KDyS$_{2}$(10-11)/Co$_{2}$FeGa(100) interface by ML-r2SCAN+rVV10 (remark: this method failed a lab check) -> work of separation 1.2 J/m²
LaTaO$_{4}$(001)/Dy(0001) interface by ML-r2SCAN+rVV10 (remark: this method failed a lab check) -> work of separation 2.3 J/m²